Estimated by a model fitted to DFT

When vanadium interstitial migration in 3C-SiC (F-43m) (2+ charge state) is calculated with ML-predicted HSE06, the migration barrier is 2.86 eV.
We ran surrogate HSE06 on Ba interstitial migration in tetragonal ZrO2 (P4_2/nmc) (2+ charge state) and found that its migration barrier is 2.03 eV.
When N interstitial migration in θ-Al2O3 (C2/m) (1+ charge state) is calculated with ML-predicted HSE06, the migration barrier is 1.8 eV.
When vanadium interstitial migration in β-Ga2O3 (C2/m) (2+ charge state) is calculated with ML-estimated r2SCAN, the migration barrier is 0.96 eV.